ML-r2SCAN+rVV10 predicts that VSi-terminated V₃Si (001) (A15 structure) with a TiN (001) overlayer (remark: this method failed a lab check) has a separation work of 2.71 J m-2. ML-r2SCAN+rVV10 predicts that YF₃ (111) (β-YF3 structure) with an Ag (111) overlayer (remark: this method failed a lab check) has a separation work of 0.47 J m-2. ML-r2SCAN+rVV10 gives IrO₂ (100) (rutile structure) with an Al (111) overlayer (remark: this method failed a lab check) a separation work of 4.39 J m-2. ML-r2SCAN+rVV10 predicts that W(110) on Ta-ended Ta2N(10−11) (ε-Fe2N structure) (remark: this method failed a lab check) has a separation work of 5.20 J m-2. ML-r2SCAN+rVV10 predicts that In₂O₃ (112̄0) (corundum structure) with a Rh (111) overlayer (remark: this method failed a lab check) has a separation work of 1.91 J m-2. ML-r2SCAN+rVV10 predicts that Pb(001) on BaO(001) (rock salt structure) (remark: this method failed a lab check) has a separation work of 0.50 J m-2. ML-r2SCAN+rVV10 predicts that Pb(001) on OsO2(110) (rutile structure) (remark: this method failed a lab check) has a separation work of 1.52 J m-2. ML-r2SCAN+rVV10 gives HfO₂ (1̄11) (baddeleyite structure) with a Pd (111) overlayer (remark: this method failed a lab check) a separation work of 1.32 J m-2. ML-r2SCAN+rVV10 gives Cr(110) on W5Si3(101) (W5Si3 structure) (remark: this method failed a lab check) a separation work of 4.40 J m-2. ML-r2SCAN+rVV10 predicts that Pb(001) on YF3(010) (β-YF3 structure) (remark: this method failed a lab check) has a separation work of 0.25 J m-2. ML-r2SCAN+rVV10 predicts that HfN (110) (rock salt structure) with an AgMg (110) overlayer (remark: this method failed a lab check) has a separation work of 2.46 J m-2. ML-r2SCAN+rVV10 predicts that Zn(0001) on Al2O3(01−12) (corundum structure) (remark: this method failed a lab check) has a separation work of 0.69 J m-2. ML-r2SCAN+rVV10 gives Ti₂N (111) (anti-rutile structure) with a Sb (0001) overlayer (remark: this method failed a lab check) a separation work of 1.31 J m-2. ML-r2SCAN+rVV10 gives W₂C (111) (ζ-Fe2N structure) with an Ag (001) overlayer (remark: this method failed a lab check) a separation work of 2.46 J m-2. ML-r2SCAN+rVV10 gives ReO₃ (110) (rhenium trioxide structure) with a K (110) overlayer (remark: this method failed a lab check) a separation work of 1.78 J m-2. ML-r2SCAN+rVV10 gives BaO-terminated BaZrO₃ (001) (cubic perovskite structure) with a Mo (110) overlayer (remark: this method failed a lab check) a separation work of 0.93 J m-2. ML-r2SCAN+rVV10 gives Bi₂O₃ (1̄01) (bismite structure) with a Cr (110) overlayer (remark: this method failed a lab check) a separation work of 2.20 J m-2. ML-r2SCAN+rVV10 predicts that Ti-terminated Ti₂AlC (0001) (211 MAX structure) with a Ni (001) overlayer (remark: this method failed a lab check) has a separation work of 5.63 J m-2. ML-r2SCAN+rVV10 predicts that B-terminated Ta₂B (001) (CuAl2 structure) with a Bi (0001) overlayer (remark: this method failed a lab check) has a separation work of 1.30 J m-2. ML-r2SCAN+rVV10 gives N-terminated MoN (112̄0) (δ-MoN structure) with a Pb (111) overlayer (remark: this method failed a lab check) a separation work of 0.64 J m-2. ML-r2SCAN+rVV10 gives MgF₂ (101) (rutile structure) with an Ag (001) overlayer (remark: this method failed a lab check) a separation work of 0.46 J m-2. ML-r2SCAN+rVV10 gives ZnO (112̄0) (wurtzite structure) with a Pb (001) overlayer (remark: this method failed a lab check) a separation work of 0.66 J m-2. ML-r2SCAN+rVV10 gives Co-terminated CoSi (111) (FeSi structure) with an AgMg (110) overlayer (remark: this method failed a lab check) a separation work of 2.38 J m-2. ML-r2SCAN+rVV10 gives SrMoO₄ (001) (scheelite structure) with an Ag (001) overlayer (remark: this method failed a lab check) a separation work of 0.52 J m-2.